Predictions of a model fitted to DFT for possibly hypothetical materials

Calculations on a Mg_{Ga} center in stannite CuZn2GaS4 (in the growth that favours it most) with ML-r²SCAN with HSE06 band edges (remark: further charges may be stable) yield a formation energy with Fermi level at valence band top (charge -1) of 1.4 eV.
With ML-r2SCAN, we obtain for Y8Si8Ni7Pd (No. 87) a formation energy with spin-orbit coupling of -0.9 eV/atom.